Note: every value here is a machine-learned estimate of the named method's result; none was calculated or measured. Some random noise has been added.

ML-r2SCAN best-site segregation energy (interface minus semiconductor interior) for an extra F atom between lattice sites at the interface between amorphous Sc0.6La0.4O1.5 and Si(001) (remark: an idealized interface; a learned potential made the glass): -2.1 eV.
Using ML-r2SCAN, we find that the interfacial segregation energy for HfSi on SiGe(110) with Se at a site normally held by Si at the interface (remark: an idealized interface) is -1.9 eV.
Within ML-r2SCAN, the dopant segregation energy (positive if the dopant prefers the semiconductor interior to every interface site) for the Co interstitial located at the Si(001)/amorphous Ta0.6Si0.4O2.3 boundary (remark: an idealized interface; a learned potential made the glass) comes to -0.4 eV.
If you need the segregation energy (minimum dopant energy over interface sites minus its energy within the semiconductor) for Se on the Si sublattice at the amorphous HfO2/Si3Ge(001) interface (remark: an idealized interface; a learned potential made the glass), ML-r2SCAN gives -0.88 eV.
This section concerns Se on a host lattice site placed at the Ru-on-SiGe(001) interface (remark: an idealized interface), whose segregation energy (best interface site versus semiconductor bulk, negative values favour pile-up) in ML-r2SCAN is about -2.19 eV.
Here the best-site segregation energy for a single Cr interstitial where Y meets Si(111) (remark: an idealized interface) is given by ML-r2SCAN as about -1.2 eV.
Density functional theory with ML-r2SCAN puts the segregation energy (energy change on moving the dopant from inside the semiconductor to its most stable interface site) for the Pt interstitial located at the Si(110)/SrSi boundary (remark: an idealized interface) at about -2.9 eV.
ML-r2SCAN puts the segregation energy (energy change on moving the dopant from inside the semiconductor to its most stable interface site) for NbAu2 on Si(111) with substitutional Sb on the Si site at the interface (remark: an idealized interface) at about -0.9 eV.
